According to ML-r2SCAN+rVV10, monoclinic Al₆F₅ (space group C2/m, no. 12) has a volumetric mass density of 2.6 g/cm^3. According to ML-r2SCAN+rVV10, rhombohedral Cs₁₅Li₄Al₃H₂₄Br₄ (space group R-3, no. 148) has a volumetric mass density of 3.6 g/cm^3. According to ML-r2SCAN+U, tetragonal SiNi₂O₄ (space group P4₁22, no. 91) has a volumetric mass density of 5.4 g/cm^3. At the ML-DFT (r2SCAN) level, tetragonal LaPd₅Au₂ (space group I4/mmm, no. 139) shows a volumetric mass density of 13 g/cm^3.